# Predictions of a model fitted to DFT for real and hypothetical materials

hexagonal Ti3S4 (P63/m); ML-r²SCAN; orientation-averaged linear expansion coefficient α(300 K) 10.3 ppm/°C
rhombohedral K2Po(OH)6 (R-3), point defect V_H; ML-r²SCAN with HSE06 band edges (remark: further charges may be stable); E(+/0) - E_VBM 0.96 eV
orthorhombic Zr8InGaN10 (Immm); ML-r²SCAN; estimated Eg 0.00 eV
Nb3Sb contact to InAlAs2(110); ML-r²SCAN; γ_int 0.90 J/m^2
junction between InxGa1−xP (x = 0.9375) and In0.0625Al0.3125Ga0.625P, (001) orientation, at the in-plane lattice constant of GaAs; ML-HSE06 with spin–orbit coupling (remark: this method failed a lab check); VBM of In0.9375Ga0.0625P relative to In0.0625Al0.3125Ga0.625P 0.17 eV
monoclinic La6PaTl2NiTe6 (C2/m); ML-HSE06; estimated Eg 0.00 eV
tetragonal Cs5K2ScSb4 (I41); ML-r²SCANh; estimated Eg 1.62 eV
monoclinic CuPd2F6 (C2/m), point defect F_i; ML-r²SCAN with HSE06 band edges (remark: further charges may be stable); E(+/0) - E_VBM 0.71 eV
glassy Ge–Sb–Te–S (4 at.% Ge, 38 at.% Sb, 52 at.% Te and 6 at.% S); ML-r²SCAN+rVV10 (remark: a learned potential made the glass); mass per unit volume 5.67 g/cm3
triclinic C11H9F3N4O2 (P-1); ML-r²SCAN+rVV10; E_form -0.35 eV per atom
tetragonal Zn2InAl3Se8 (P-4); ML-r²SCAN+rVV10; E_form -0.90 eV per atom
Cu3Au(111)/tantalum pentoxide (110) stack; ML-r²SCAN+rVV10 with HSE06 band edges; electron injection barrier 2.00 eV
Sn2SiO4 (P2/c); ML-r²SCAN+rVV10; E_form -2.09 eV per atom
tetragonal Ba2CaNb4O9 (P4/mmm); ML-r²SCAN; estimated Eg 0.00 eV
ErOsGa3 (Pm-3m); ML-r²SCAN; ħω_p 3.27 eV
junction between InAs0.1875P0.75Sb0.0625 and In0.4375Al0.4375Ga0.125As, (110) orientation, at the in-plane lattice constant of GaAs; ML-HSE06 with spin–orbit coupling (remark: this method failed a lab check); VBM of InAs0.1875P0.75Sb0.0625 relative to In0.4375Al0.4375Ga0.125As 0.17 eV
Gd2GeO5 (P21/c), Gd and Ge on each other's sites, charge: 0; ML-r²SCAN; antisite pair formation energy (nearby sites) 3.69 eV
monoclinic Zn2GeO4 (C2/m); ML-HSE06; static relative permittivity 12.0
1L molybdenum disulfide/a-Zr0.9La0.1O1.19N0.51 interface; ML-r²SCAN with hybrid band edges (remark: a learned potential made the glass; this method failed a lab check); conduction band offset (CBO, Zr0.9La0.1O1.19N0.51 minus MoS2) 1.84 eV
monoclinic Mg2Ag5Ga5 (C2/m); ML-r²SCAN; E_form -0.02 eV per atom
Mg2NF (I41/amd), F vacancy; ML-HSE06 (remark: further charges may be stable); E(0/-) - E_VBM 3.09 eV
orthorhombic Ir5PdAl6 (Immm); ML-r²SCAN; ħω_p 4.57 eV
rhombohedral ScTlF6 (R-3), point defect O_F; ML-HSE06 (remark: further charges may be stable); E(0/-) - E_VBM 3.86 eV
Mn2V3O8 (P63mc); ML-r²SCANh; static relative permittivity 22.1